Estimates from a network trained on simulations (not first-principles results):

ML-r²SCAN+rVV10 run on Pbcn V2C(010) on Fd-3m Gd2Ti2O7(110) (remark: this method failed a lab check) finished: ideal work of separation = 1.95 J m-2